Estimated by a model fitted to DFT

compound	symmetry	system	theory	remark	result
zirconia	No. 137	interstitial Ag (Ag_i) diffusion, tetragonal, q = +1	surrogate DFT-HSE06	-	migration barrier 1.64 eV
3C-silicon carbide	-	Ag–H defect pair (Ag_C–H_i)	ML-estimated DFT-HSE06	shallow levels aren't counted	trap depth Ec − Et (-1/-2) 0.22 eV
hafnium oxide	No. 29	B–Na defect pair (B_Hf–Na_i)	ML-estimated DFT-HSE06	shallow levels aren't counted	trap depth Ec − Et (0/-1) 0.91 eV
2H-molybdenum disulfide	No. 194	Al–O defect pair (Al_Mo–O_i)	ML-estimated DFT-HSE06	-	complex binding energy for (Al_Mo–O_i)^-3 formed from Al_Mo^-3 + O_i^0 (positive if bound) 0.09 eV
alumina	No. 167	interstitial Fe (Fe_i) diffusion, corundum, q = +4	ML-predicted DFT-HSE06	-	migration barrier 4.37 eV
MgO	Fm-3m	Te migration by the interstitial mechanism, rock-salt, charge +6	ML-predicted DFT-HSE06	-	migration barrier 4.34 eV
cuprous oxide	No. 224	interstitial I (I_i) diffusion, cuprite, q = -1	ML-DFT-r2SCAN	-	migration barrier 0.33 eV
sinoite (disilicon dinitride oxide)	-	C–Ge defect pair (C_N–Ge_Si)	ML-predicted DFT-HSE06	-	complex binding energy for (C_N–Ge_Si)^-3 formed from C_N^-1 + Ge_Si^-2 (positive if bound) -1.2 eV